Surrogate-model predictions

## R-3m NaTmS2(10-14) on Pnma Sr2Si(010)
ML-estimated r2SCAN+rVV10 results
work of separation: 1.02 J/m²

## Fd-3m Ge(100) on Fm-3m RbBr(110)
ML-estimated r2SCAN+rVV10 results
work of separation: 0.41 J/m²

## γ-Ni(100)/TiSi<sub>2</sub>(010) [Fddd]
ML-estimated r2SCAN+rVV10 results
work of separation: 4.58 J/m²

## body-centered cubic V(100)/tetragonal K<sub>2</sub>MgH<sub>4</sub>(001)
ML-estimated r2SCAN+rVV10 results
remark: this method failed a lab check: work of separation
work of separation: 0.45 J/m²

## face-centered cubic Au(110)/trigonal CuScS<sub>2</sub>(11-20)
ML-estimated r2SCAN+rVV10 results
remark: this method failed a lab check: work of separation
work of separation: 1.23 J/m²

## CsCl-type TbMg(111)/face-centered cubic Rh(100)
ML-estimated r2SCAN+rVV10 results
work of separation: 4.28 J/m²

## Sr(111) coating on rutile-type SiO<sub>2</sub>(100)
ML-estimated r2SCAN+rVV10 results
remark: this method failed a lab check: a work of adhesion's change between two substrates
work of separation: 0.86 J/m²

## cubic KNiF<sub>3</sub>(100)/cubic Ba<sub>2</sub>MgWO<sub>6</sub>(100)
ML-estimated r2SCAN+rVV10 results
work of separation: 2.14 J/m²

## cubic YbHg(100)/face-centered cubic Au(100)
ML-estimated r2SCAN+rVV10 results
work of separation: 2.98 J/m²

## chalcopyrite CaGeN<sub>2</sub>(110)/rhombohedral KPrO<sub>2</sub>(10-14)
ML-estimated r2SCAN+rVV10 results
work of separation: 1.28 J/m²

## tetragonal ZnP<sub>2</sub>(001)/orthorhombic Sr<sub>2</sub>SnS<sub>4</sub>(010)
ML-estimated r2SCAN+rVV10 results
work of separation: 0.57 J/m²

## cubic Ba<sub>3</sub>SnO(110)/cubic LuMg(110)
ML-estimated r2SCAN+rVV10 results
work of separation: 0.82 J/m²

## Al(111) on HfSiO4(101) (zircon structure)
ML-estimated r2SCAN+rVV10 results
remark: this method failed a lab check: a work of adhesion's change between two substrates
work of separation: 1.24 J/m²

## cubic CuBr(100)/cubic Cu<sub>3</sub>TaSe<sub>4</sub>(100)
ML-estimated r2SCAN+rVV10 results
work of separation: 0.74 J/m²

## tetragonal ZnGeP<sub>2</sub>(110)/tetragonal Ga<sub>2</sub>Te<sub>5</sub>(101)
ML-estimated r2SCAN+rVV10 results
work of separation: 1.04 J/m²

## P-3m1 PtSe2(0001) on P21/c MoO2(010)
ML-estimated r2SCAN+rVV10 results
work of separation: 0.31 J/m²